compound & symmetry & theory & result \\
\hline
CsTh2As3 & P-3m1 & ML-r²SCAN & mean linear thermal expansion at 300 K 11.5 ppm/K \\
Yb3Fe5O12 & C2 & ML-r²SCAN, quasi-harmonic to first order & mean linear thermal expansion at 300 K by r2SCAN 7.2 10⁻⁶/K \\
TaWN & P4/nmm & ML-r²SCAN, quasi-harmonic to first order & mean linear thermal expansion at 300 K by r2SCAN 5.1 10⁻⁶/K \\
Rb2K2BeP2 & R-3m & ML-r²SCAN+rVV10, quasi-harmonic to first order & mean linear thermal expansion at 300 K by r2SCAN 27.0 10⁻⁶/K \\
Ni14IrCu & Amm2 & ML-r²SCAN, quasi-harmonic to first order & mean linear thermal expansion at 300 K by r2SCAN 11.5 10⁻⁶/K \\
CrRu7 & P-6m2 & ML-r²SCAN & mean linear thermal expansion at 300 K 6.8 ppm/K \\
AgSc2SbTe2 & C2 & ML-r²SCAN+rVV10, quasi-harmonic to first order & mean linear thermal expansion at 300 K by r2SCAN 12.9 10⁻⁶/K \\
Ce5Cr5SiGeSe5S5 & R3m & ML-r²SCAN, quasi-harmonic to first order & mean linear thermal expansion at 300 K by r2SCAN 11.6 10⁻⁶/K \\
ZnAlSbTe & Pmm2 & ML-r²SCAN, quasi-harmonic to first order & mean linear thermal expansion at 300 K by r2SCAN 6.9 10⁻⁶/K \\
Pd6Al & R-3m & ML-r²SCAN, quasi-harmonic to first order & mean linear thermal expansion at 300 K by r2SCAN 12.0 10⁻⁶/K \\
Al2Si2O7 & C2/c & ML-r²SCAN, quasi-harmonic to first order & mean linear thermal expansion at 300 K by r2SCAN 2.0 10⁻⁶/K \\
copper(I) arsenide & I-43d & ML-r²SCAN, quasi-harmonic to first order & mean linear thermal expansion at 300 K by r2SCAN 18.8 10⁻⁶/K \\